| Formula | Symmetry | Theory | Hole mass [m0] |
|---|---|---|---|
| CsCdCaF6 | P-1, #2 | ML-r2SCAN | 11.1 |
| C10H20O4 | P-1, #2 | ML-r2SCAN+rVV10 | 8.1 |
| SrZnSe2 | P-4m2, #115 | ML-r2SCAN+rVV10 | 0.93 |
| ordered Cs0.5Rb3.5Al2S5 | P2, #3 | ML-r2SCAN+rVV10 | 10.4 |